Neural-network predictions for real and hypothetical materials (not simulated directly).

Q: What does ML-r2SCAN give for SrHf7SnRh3 (Fm-3m)?
A: The Poisson's ratio ν is 0.332.

Task: estimate the ML-r2SCAN result for NbMnIr6 (P4/mmm).
Answer: Poisson's ratio ν 0.248

Q: What does ML-r2SCAN give for NaRh6Si4 (P-6m2)?
A: The Poisson's ratio ν is 0.310.

Q: What does ML-r2SCAN give for SmNi3AgB (P6/mmm)?
A: The Poisson's ratio ν is 0.320.

Q: What does ML-r2SCAN give for Ta2CoAl3 (P63/mmc)?
A: The Poisson's ratio ν is 0.214.

Q: What does ML-r2SCAN give for V4ReO2As (P-6m2)?
A: The Poisson's ratio ν is 0.269.

Task: estimate the ML-r2SCAN result for Y5Al2Sn (I4/mcm).
Answer: Poisson's ratio ν 0.261

Task: estimate the ML-r2SCAN result for AgRhCoPt (Pmmm).
Answer: Poisson's ratio ν 0.332

Task: estimate the ML-r2SCAN+rVV10 result for CaIn5Te8 (C2).
Answer: Poisson's ratio ν 0.360

Task: estimate the ML-r2SCAN result for Ag2CoRuGe2 (P-6m2).
Answer: Poisson's ratio ν 0.352

Task: estimate the ML-r2SCAN result for VNiCuC (P4/nmm).
Answer: Poisson's ratio ν 0.306

Task: estimate the ML-r2SCAN result for MgPtGaAl (F-43m).
Answer: Poisson's ratio ν 0.376

Q: What does ML-r2SCAN give for Au4Hg2Cd3 (I4/mmm)?
A: The Poisson's ratio ν is 0.437.

Q: What does ML-r2SCAN give for VPdIrSi (F-43m)?
A: The Poisson's ratio ν is 0.405.

Task: estimate the ML-r2SCAN result for Sr2Ir (Fm-3m).
Answer: Poisson's ratio ν 0.342

Q: What does ML-r2SCAN give for CaMg2Cu2Ge2 (R-3m)?
A: The Poisson's ratio ν is 0.205.